Estimated by a model fitted to DFT

formula, symmetry, system, functional, remark, result
4H-SiC, P6_3mc, pair made of a beryllium substitutional on silicon and a vanadium interstitial defect, ML-predicted HSE06, shallow levels aren't counted, (0/-) charge transition level below the CBM 0.65 eV
alpha-Al2O3, -, Fe_Al-Ta_Al pair, estimated HSE06, shallow levels aren't counted, -1/-2 ionization level above the VBM 7.28 eV
monoclinic HfO2, -, La on the Hf site paired with a missing Hf atom, estimated HSE06, -, binding energy (positive if they attract) (La_Hf(-1) + v_Hf(-2) → La_Hf–v_Hf(-3)) 0.77 eV
zinc-blende GaAs, -, substitutional As on the Ga site immediately neighbouring the La-on-Ga substitution, ML-HSE06, shallow levels aren't counted, transition level above valence band (+1/0) 0.76 eV
monoclinic ZrO2, P21/c, substitutional Sc on the Zr site in the first coordination shell of substitutional Si on the O site, ML-estimated HSE06, -, "complex binding energy, Sc_Zr(-1) + Si_O(-2) → Sc_Zr–Si_O(-3) -0.33 eV"
Ge-I, -, 1NN complex of H at an interstitial site with the Pt-on-Ge substitution, ML-HSE06, -, E_B (neutral) 1.52 eV
diamond cubic Si, -, "complex of an extra, interstitial Li atom and a Si_i interstitial", ML-HSE06, shallow levels aren't counted, energy of the 0/-1 transition above the valence band top 0.88 eV
wurtzite ZnO, P63mc, Ag on Zn's site next to a vacancy of Zn, surrogate HSE06, shallow levels aren't counted, ε(-1/-2) referenced to the valence band edge 1.22 eV